## Cmcm CrB(021) on Fm-3m Ni(111)
ML-r2SCAN+rVV10 results
CPD: 0.1 eV

## hexagonal TiB2 (0001)/rhombohedral Bi3Se4 (0001)
ML-r2SCAN+rVV10 results
CPD: 0.1 eV

## β-MoTe2 (001)/η′-Cu6Sn5 (001)
ML-r2SCAN+rVV10 results
CPD: 0.3 eV

## P63/mcm Ti5Si3(0001) on Fm-3m CoSi2(111), fit 2
ML-r2SCAN+rVV10 results
CPD: -2.2 eV

## rhombohedral Y2C (10-14)/orthorhombic CaTi2O4 (021)
ML-r2SCAN+rVV10 results
CPD: -0.2 eV

## fcc Pt (100)/orthorhombic Ag3Sn (100)
ML-r2SCAN+rVV10 results
CPD: 1.3 eV

## hexagonal NbSi2 (0001)/monoclinic MoO2 (100), lattice match 3
ML-r2SCAN+rVV10 results
CPD: -0.2 eV

## I41md NbP(001) on Fd-3m PrMg2(111), fit 3
ML-r2SCAN+rVV10 results
CPD: 0.9 eV

## body-centered tetragonal In (110)/AlB2-type YSi2 (10-10)
ML-r2SCAN+rVV10 results
CPD: -0.5 eV

## fcc Ac (100)/β-WP2 (010)
ML-r2SCAN+rVV10 results
CPD: -2.4 eV

## Pm-3m VIr3(110) on Pa-3 PdAs2(110)
ML-r2SCAN+rVV10 results
CPD: -0.2 eV

## tetragonal Sn (100)/LuAl8O7 (010) (Cmmm)
ML-r2SCAN+rVV10 results
CPD: 0.5 eV

## hexagonal Mg (0001)/cubic AcH2 (110)
ML-r2SCAN+rVV10 results
CPD: 2.1 eV

## orthorhombic PtSi (101)/fcc Pd (111)
ML-r2SCAN+rVV10 results
CPD: -0.2 eV

## Fd-3m SrPd2(111) on P63/mcm Zr5Al3C(10-10)
ML-r2SCAN+rVV10 results
CPD: -1.7 eV

## tetragonal Sn (110)/hexagonal AuSn (0001)
ML-r2SCAN+rVV10 results
CPD: 0.0 eV

## Ag16Se7 (110) (I-43m)/face-centered cubic Ag (111)
ML-r2SCAN+rVV10 results
CPD: 0.2 eV

## I41/amd Sn(100) on P63/mmc Hf(0001)
ML-r2SCAN+rVV10 results
CPD: -0.5 eV

## rutile RuO2 (110)/WC-type MoP (10-10)
ML-r2SCAN+rVV10 results
CPD: 0.1 eV

## Pm-3m LaZn(111) on Pm-3m ThRh3(100)
ML-r2SCAN+rVV10 results
CPD: -1.4 eV

## MoSi2-type TaNi2 (110)/trigonal Ti2O (0001)
ML-r2SCAN+rVV10 results
CPD: 0.1 eV

## α-Al (111)/cubic ScPt (110)
ML-r2SCAN+rVV10 results
CPD: 0.4 eV

## hexagonal Ru (0001)/tetragonal Hf3Ge2 (100)
ML-r2SCAN+rVV10 results
CPD: 1.6 eV

## Pm-3m CoGa(110) on P63/mmc La(0001)
ML-r2SCAN+rVV10 results
CPD: 1.6 eV